Formula	Space group	Case	Method	Remark	Result
Pd3Mg2O8	C2/m	evaluated at temperature T = 300 K	ML-r2SCAN	-	κph 27.5 W/(m K)
Sc3CBi	Pm-3m	-	ML-r2SCAN	-	B/G ratio 1.41
AgLaBaTe2S	Cmcm	-	ML-r²SCAN+rVV10 and r²SCAN	-	mean polar LO phonon energy 21.8 meV
Pb2Tl4PaNa3S8	Pmn21	-	ML-HSE06	-	estimated Eg^dir (with SOC) 1.85 eV
PtYRu2	P4/mmm	-	ML-r2SCAN	-	ħω_p (max) 6.17 eV
Ca2Al2O5 (dicalcium aluminate)	Pnma	-	ML-r2SCAN	-	cohesive energy 6.13 eV per atom
a-Ga58Se21S21	-	-	ML-r²SCAN+rVV10	a learned potential made the glass	average number of nearest neighbors per atom 3.8
BiMn3	P63/mmc	V_Bi⁰, Bi-rich growth conditions	ML-r2SCAN	-	total magnetic moment change ΔM 0.69 Bohr magnetons
Sm3Si6N11	P4bm	-	ML-r²SCAN + SOC	-	valence-band spin-splitting strength αv 0.0713 eV Å
CoMn2Zr7B2P2	C2	-	ML-r2SCAN	-	ε2^inter(0.75 eV) 44.9
Zn3Mg9Ba	C2/m	-	ML-r2SCAN	-	lowest-energy plasmon 10.6 eV
WCuMnAc2O9	P-1	-	ML-HSE06	-	electronic polarizability 24.7 Å³ per formula unit